Crystal	Theory	Remark	Estimated Tauc band gap [eV]
SiPAlBaOx glass (Si:P:Al:Ba = 57:21:17:5)	ML-r2SCAN with HSE06's shift	a learned potential made the glass; this method failed a lab check	7.23
amorphous Ta69Y31 oxide	ML-r2SCAN with HSE06's shift	a learned potential made the glass; this method failed a lab check	4.83
amorphous Co74B26 oxide	ML-r2SCAN with HSE06's shift	a learned potential made the glass; this method failed a lab check	3.83
TiZrAlOx glass (Ti:Zr:Al = 66:23:11)	ML-r2SCAN with HSE06's shift	a learned potential made the glass; this method failed a lab check	4.13
(Zr0.88Hf0.12)O2 glass	ML-r2SCAN with HSE06's shift	a learned potential made the glass; this method failed a lab check	5.07
LaAlZnOx glass (La:Al:Zn = 73:18:9)	ML-r2SCAN with HSE06's shift	a learned potential made the glass; this method failed a lab check	4.97
Zr-Al-O-N glass (cation ratio Zr:Al = 86:14, N/(N+O) = 0.29)	ML-r2SCAN with HSE06's shift	a learned potential made the glass; this method failed a lab check	3.47
amorphous Sb67Si19Bi14 oxide	ML-r2SCAN with HSE06's shift	a learned potential made the glass; this method failed a lab check	3.47
YAlHfTiOx glass (Y:Al:Hf:Ti = 39:28:22:11)	ML-r2SCAN with HSE06's shift	a learned potential made the glass; this method failed a lab check	4.54
Ba-Al-Si-Hf-O-N glass (cation ratio Ba:Al:Si:Hf = 47:35:11:7, N/(N+O) = 0.36)	ML-r2SCAN with HSE06's shift	a learned potential made the glass; this method failed a lab check	3.38
Mg–As–Te–S glass (42 at.% Mg, 29 at.% As, 7 at.% Te and 22 at.% S)	ML-r2SCAN with HSE06's shift	a learned potential made the glass; this method failed a lab check	2.12
Hf-La-O-N glass (cation ratio Hf:La = 75:25, N/(N+O) = 0.19)	ML-r2SCAN with HSE06's shift	a learned potential made the glass; this method failed a lab check	3.91
LaHfZrOx glass (La:Hf:Zr = 58:26:16)	ML-r2SCAN with HSE06's shift	a learned potential made the glass; this method failed a lab check	5.26
amorphous Zr44Ti43Nb13 oxide	ML-r2SCAN with HSE06's shift	a learned potential made the glass; this method failed a lab check	4.20
Zr-Al-Si-B-O-N glass (cation ratio Zr:Al:Si:B = 53:29:13:5, N/(N+O) = 0.7)	ML-r2SCAN with HSE06's shift	a learned potential made the glass; this method failed a lab check	3.18
amorphous La59Hf22Zr19 oxide	ML-r2SCAN with HSE06's shift	a learned potential made the glass; this method failed a lab check	5.23